# Estimates from a network trained on simulations (not first-principles results)

In0.0625Al0.375Ga0.5625Sb/Al0.6875Ga0.3125As0.25Sb0.75 on InP(001) by ML-HSE06 + SOC (remark: this method failed a lab check) => ΔEc (second layer relative to the first layer) 0.03 eV
(001)-oriented Ba2TiSe4 surface [Pnma], from the bulk band edges by ML-hybrid DFT (HSE06) => valence band maximum below the vacuum level 4.86 eV
Hf2O3Te [Pca21] by ML-DFT (r2SCAN) => electron effective mass m* 1.39 mₑ
SrxCa1−xTiO3 (x = 0.5)/AgSbO3 heterojunction on a (001) La0.5Y0.5Ga0.25Sc0.75O3 substrate by an ML model of a dielectric-dependent hybrid + SOC (remark: this method failed a lab check) => ΔEc (second layer relative to the first layer) -2.04 eV
In2O3(110) (bixbyite type) covered by Ir(001) by ML-r2SCAN+rVV10 with HSE06 band edges => n-type barrier height -0.03 eV
a-ZrO2 with a largely disordered HfPt overlayer by ML-DFT (r2SCAN) (remark: a learned potential made the glass; this method failed a lab check) => eWF 3.66 eV
LuInAg2Te4O16 [I4] by ML-DFT (r2SCAN) => ε(0) 13.8
Ca4Ga2Si2Pd9Pt4 [Cmmm] by ML-DFT (r2SCAN) => ωp 3.31 eV
B-terminated aluminium diboride-type TaB2(0001) covered by Re(0001) by ML-r2SCAN+rVV10 (remark: this method failed a lab check) => interfacial work of separation 4.67 J/m²
NaTi2N3 [P-3m1], Cu(i) center by ML-DD-RSH-CAM (remark: further charges may be stable) => E(+1/0) - E_VBM 1.82 eV
(111)-oriented Ni2CuSi2 surface [Cmcm] by ML-DFT (r2SCAN) => surface energy γ 1.62 J/m²
Zn0.125Cd0.875Se0.875Te0.125/ZnSe1−xTex (x = 0.75) heterojunction on a (110) GaSb substrate by ML-HSE06 + SOC (remark: this method failed a lab check) => ΔEv (first layer relative to the second layer) -0.51 eV
NH4F [P4/nmm] by ML-r2SCAN+rVV10 => electron effective mass m* 0.52 mₑ
K3FeH6 [Pnma] by ML-DFT (r2SCAN) => estimated energy gap 1.26 eV
PuH2I6 [I-4] by ML-r2SCAN+rVV10 => hole effective mass mp* 2.36 mₑ
Al-terminated 211 MAX-type Ti2AlN(0001) covered by Pt(001) by ML-r2SCAN+rVV10 (remark: this method failed a lab check) => interfacial work of separation 5.35 J/m²